Estimates from a network trained on simulations for real and hypothetical materials.

| compound | symmetry | system | theory | remark | result |
|---|---|---|---|---|---|
| F-43m InSb (110)/P63/mmc PdTe (10-10) interface | - | - | ML-r2SCAN+rVV10 | this method failed a lab check | interfacial work of separation 0.84 J m⁻² |
| (010) Pr2HgTe surface | Cmcm | - | ML-r²SCAN | - | electron work function 3.41 eV |
| K2Rb2NdNp3S8 | Pc | - | ML-r2SCAN+rVV10 | - | CBM effective mass 0.54 mₑ |
| C7H5NdO7S | P-1 | - | ML-r2SCAN+rVV10 | 4f levels left out | predicted Eg 3.38 eV |
| Cr(110) on SrO(110) (rock salt structure) | - | - | ML-r2SCAN+rVV10 | this method failed a lab check | interfacial work of separation 1.84 J m⁻² |
| SrCaMo | P63/mmc | Sr migration by the interstitial mechanism, path: the easiest | ML-r2SCAN+rVV10 on a learned potential's paths | - | activation energy for migration 0.19 eV |
| LaPt2/In2AsP (110) | - | - | ML-r2SCAN with HSE06 band edges | this method failed a lab check | Schottky barrier Φn -0.14 eV |
| Fm-3m SrCl2 (111) on I4/m XeIF7 (112) | - | - | ML-r2SCAN+rVV10 with HSE06 band edges | - | valence band step from XeIF7 to SrCl2 1.87 eV |
| NaCoIrS3 | P21/c | - | ML-r²SCAN | - | CBM effective mass 4.6 mₑ |
| GaAs/Si0.9375Sn0.0625 heterojunction on Si0.0625Ge0.9375(001) | - | - | ML-HSE06 with spin–orbit coupling | this method failed a lab check | conduction band step from GaAs to Si0.9375Sn0.0625 -0.54 eV |
| (213) YMg2AsPd3 surface | I-4 | - | ML-r²SCAN | - | electron work function 3.80 eV |
| Al2Mo3O12 | Pbcn | - | ML-r²SCAN | - | CBM effective mass 8.9 mₑ |
| TiSe/BeTe (110) | - | - | ML-r²SCAN | - | areal energy density of the interface 0.52 J m⁻² |
| MgIn6Zn5 | Cmmm | - | ML-r²SCAN | - | plasma energy ħω_p 8.68 eV |
| (010) GeIr2Se3 surface | P21 | - | ML-r2SCAN+rVV10 | - | surface energy per unit area 1.32 J m⁻² |
| I-42d CuBSe2 (101) on P4/nmm WO3 (001) | - | - | ML-r2SCAN+rVV10 with HSE06 band edges | - | valence band step from WO3 to CuBSe2 1.85 eV |